Estimates from a network trained on simulations (not first-principles results).

Q: What does an ML model of a dielectric-dependent hybrid+SOC give for a CaZr0.5Ge0.5O3/CaHf0.25Ti0.75O3 heterostructure on LaAl0.5Y0.5O3(001) (remark: this method failed a lab check)?
A: The valence band step from CaHf0.25Ti0.75O3 to CaZr0.5Ge0.5O3 is -0.43 eV.

Task: estimate the ML model of a dielectric-dependent hybrid+SOC result for a β-AlGaO3/β-Al0.5In0.5GaO3 heterostructure on β-Ga2O3(−201) (remark: this method failed a lab check).
Answer: valence band step from β-Al0.5In0.5GaO3 to β-AlGaO3 -0.58 eV

Task: estimate the ML model of a dielectric-dependent hybrid+SOC result for BaZrO3/Ba0.5Pb0.5HfO3 on Sr0.5Pb0.5Zr0.25Hf0.75O3(001) (remark: this method failed a lab check).
Answer: valence band step from Ba0.5Pb0.5HfO3 to BaZrO3 -0.81 eV

Q: What does an ML model of a dielectric-dependent hybrid+SOC give for a β-(Al0.25Ga0.75)2O3/β-AlIn0.5Ga0.5O3 heterostructure on β-Al1.5In0.25Ga0.25O3(−201) (remark: this method failed a lab check)?
A: The valence band step from β-AlIn0.5Ga0.5O3 to β-Al0.5Ga1.5O3 is -0.33 eV.

Task: estimate the ML model of a dielectric-dependent hybrid+SOC result for YGa0.75Lu0.25O3/LaScO3 on GdScO3(001) (remark: this method failed a lab check).
Answer: valence band step from LaScO3 to YGa0.75Lu0.25O3 0.05 eV

Q: What does an ML model of a dielectric-dependent hybrid+SOC give for a KTa0.5Sb0.5O3/LaAl0.25Sc0.75O3 heterostructure on LaSc0.5Lu0.5O3(001) (remark: this method failed a lab check)?
A: The valence band step from LaAl0.25Sc0.75O3 to KTa0.5Sb0.5O3 is -0.27 eV.

Task: estimate the ML model of a dielectric-dependent hybrid+SOC result for a β-Al1.25In0.25Ga0.5O3/β-AlIn0.25Ga0.75O3 heterostructure on β-Al0.5Ga1.5O3(010) (remark: this method failed a lab check).
Answer: valence band step from β-AlIn0.25Ga0.75O3 to β-Al1.25In0.25Ga0.5O3 -0.06 eV

Task: estimate the ML model of a dielectric-dependent hybrid+SOC result for a potassium niobate/Ba0.5Ca0.5HfO3 heterostructure on GdScO3(001) (remark: this method failed a lab check).
Answer: valence band step from Ba0.5Ca0.5HfO3 to KNbO3 0.36 eV

Task: estimate the ML model of a dielectric-dependent hybrid+SOC result for β-Al1.25Ga0.75O3/β-Al0.5Ga1.5O3 on β-Al0.75Ga1.25O3(001) (remark: this method failed a lab check).
Answer: valence band step from β-Al0.5Ga1.5O3 to β-Al1.25Ga0.75O3 -0.21 eV

Q: What does an ML model of a dielectric-dependent hybrid+SOC give for a strontium zirconate/Ca0.5Pb0.5SnO3 heterostructure on LaIn0.25Y0.75O3(001) (remark: this method failed a lab check)?
A: The valence band step from Ca0.5Pb0.5SnO3 to SrZrO3 is -1.00 eV.

Task: estimate the ML model of a dielectric-dependent hybrid+SOC result for KNbO3/BiScO3 on SrGeO3(001) (remark: this method failed a lab check).
Answer: valence band step from BiScO3 to KNbO3 -1.03 eV

Q: What does an ML model of a dielectric-dependent hybrid+SOC give for a LaSc0.75Y0.25O3/potassium tantalate heterostructure on BaSn0.5Ge0.5O3(001) (remark: this method failed a lab check)?
A: The valence band step from KTaO3 to LaSc0.75Y0.25O3 is 0.03 eV.